Approximate values: calculated results with some random noise added.

Density functional theory with approximate r2SCAN puts the migration barrier height along [0 0 1] for Cl migration by the interstitial mechanism in GeO2 (P3121, α-quartz, charge +1) at 0.66 eV.
Estimated E_mig for 3D diffusion for Sb(i) migration in calcium fluoride (CaF2) (#225, fluorite-type, singly negative) (remark: The lowest form's or the saddle's largest moves, in the smaller cell and then in HSE06, add up to over 0.8 Å, so HSE06's value is less sure) (approximate HSE06): 0.3 eV.
The entry for Mn(i) migration in germania (GeO2) (#152, α-quartz, doubly positive, unpaired electrons: 5) records the approximate r2SCAN migration barrier height along [0 0 1] as about 0.1 eV.
In the approximate HSE06 description of Hf(i) migration in boron arsenide (BAs) (#216, zinc-blende, doubly positive), the E_mig for 3D diffusion is 1.84 eV.
We report the approximate r2SCAN E_mig for 3D diffusion for gallium-vacancy-assisted migration of gallium-site yttrium in gallium(III) phosphide (GaP) (#216, zinc-blende, triply negative) as about 2.8 eV.
Turning to Li(i) migration in STO (SrTiO3) (#140, tetragonal, singly positive), the approximate r2SCAN E_mig for 3D diffusion amounts to about 1.2 eV.
